Crystal & Symmetry & Method & Result \\
\hline
In$_{0.25}$Al$_{0.1875}$Ga$_{0.5625}$As/In$_{0.3125}$Al$_{0.6875}$As$_{0.75}$P$_{0.25}$ heterojunction (substrate: InP(001)) & - & ML-HSE06+SOC & estimated bandgap of In$_{0.25}$Al$_{0.1875}$Ga$_{0.5625}$As 0.93 eV \\
K$_{2}$Hg$_{3}$S$_{4}$ & P$\bar{4}$ & ML-DFT (r2SCAN) & c-axis electron effective mass 0.34 m_e \\